Surrogate-model predictions for possibly hypothetical materials:

When Ac₆Ce₂Pb₄O₂₁ [Fd3̄m, No. 227] (at T = 300 K) is calculated with ML-r²SCAN, the isotopically pure lattice thermal conductivity is 3.3 W/(m K).
When BaSn₂O₃ [C2/c, No. 15] (at T = 300 K) is calculated with ML-r²SCAN, the isotopically pure lattice thermal conductivity is 1.44 W/(m K).
We ran ML-r2SCAN+rVV10 on NiGeO4 [Cmmm] (at 300 K) and found that its isotopically pure lattice thermal conductivity is 53 W/(m K).
When K₂Ti₃O₇ [P2₁/m, No. 11] (at T = 300 K) is calculated with ML-r²SCAN, the isotopically pure lattice thermal conductivity is 2.55 W/(m K).
We ran ML-r2SCAN+U on MgVO₃ [Cmcm, No. 63] (at T = 300 K) and found that its isotopically pure lattice thermal conductivity is 12.8 W/(m K).
We ran ML-r2SCAN+U on KGdCoO3 [Cmcm] (at 300 K) and found that its isotopically pure lattice thermal conductivity is 3.5 W/(m K).
When MgHf₂O₅ [Cmcm, No. 63] is calculated with ML-r²SCAN, the mean lattice thermal conductivity with one isotope of each element at 300 K by the Boltzmann equation in r2SCAN is 10.4 W/(m K).
When LaAl₃Te₆ [P4/ncc, No. 130] (temperature: 300) is calculated with ML-r2SCAN+rVV10, the mean lattice thermal conductivity with one isotope of each element at 300 K by the Boltzmann equation in r2SCAN is 1.67 W/(m K).